Q: What does ML-r²SCAN with HSE06 band edges give for F on O's site in Li2FeO2 (Immm) (in the growth that favours it most) (remark: further charges may be stable)?
A: The defect formation energy with EF halfway between the VBM and CBM is 1.88 eV.